## Ca2AmSbS6 (#148)
ML-r2SCAN shifted to the HSE06 gap results
n_o(589 nm): 2.76

## Zn2MnF6 (#136)
ML-r2SCAN+U shifted to the HSE06 gap results
n_o(589 nm): 1.52

## ZrScSnI6Br3 (#163)
ML-r2SCAN+rVV10 shifted to the HSE06 gap results
n_o(589 nm): 2.63

## AgCaCrF6 (#163)
ML-r2SCAN+U shifted to the HSE06 gap results
n_o(589 nm): 1.55

## MnGa2Sb6Te15 (#166)
ML-r2SCAN+rVV10 shifted to the HSE06 gap results
n_o(589 nm): 4.96

## C16H8F8I4S2 (P-3m1)
ML-r2SCAN+rVV10 shifted to the HSE06 gap results
n_o(589 nm): 1.94

## Sr4Sb2TiO9 (#150)
ML-r2SCAN shifted to the HSE06 gap results
n_o(589 nm): 2.07

## Mn2ZrSnO6 (#146)
ML-r2SCAN+U shifted to the HSE06 gap results
n_o(589 nm): 2.07

## NaAl4I5 (I4/m)
ML-r2SCAN+rVV10 shifted to the HSE06 gap results
n_o(589 nm): 2.75

## LaCuO2 (#194)
ML-r2SCAN shifted to the HSE06 gap results
n_o(589 nm): 2.15

## YCu2InO4 (P-3m1)
ML-r2SCAN shifted to the HSE06 gap results
n_o(589 nm): 2.23

## CsPrNb2O7 (P4/mmm)
ML-r2SCAN+U shifted to the HSE06 gap results
n_o(589 nm): 2.06

## Zn2BaU2O7 (#139)
ML-r2SCAN shifted to the HSE06 gap results
n_o(589 nm): 2.15

## TiGeMoO6 (#163)
ML-r2SCAN+U shifted to the HSE06 gap results
n_o(589 nm): 2.59

## Fr3TaF8 (#121)
ML-r2SCAN shifted to the HSE06 gap results
n_o(589 nm): 1.55

## BiAsO4 (#82)
ML-r2SCAN shifted to the HSE06 gap results
n_o(589 nm): 2.02

## Cs2(As3)Br (#127)
ML-r2SCAN+rVV10 shifted to the HSE06 gap results
n_o(589 nm): 2.79

## AgCl3 (#166)
ML-r2SCAN+rVV10 shifted to the HSE06 gap results
n_o(589 nm): 2.22

## FrRbH2Cl4 (#140)
ML-r2SCAN shifted to the HSE06 gap results
n_o(589 nm): 1.64

## RbCs2NpCl6 (#146)
ML-r2SCAN+rVV10 shifted to the HSE06 gap results
n_o(589 nm): 1.62

## K4ZnU3N8 (R-3m)
ML-r2SCAN shifted to the HSE06 gap results
n_o(589 nm): 2.86

## GdYAg2O2Se2 (#99)
ML-r2SCAN shifted to the HSE06 gap results
n_o(589 nm): 2.83

## CsK2HTe (P4/mmm)
ML-r2SCAN+rVV10 shifted to the HSE06 gap results
n_o(589 nm): 2.05

## K4OF2 (#139)
ML-r2SCAN+rVV10 shifted to the HSE06 gap results
n_o(589 nm): 1.54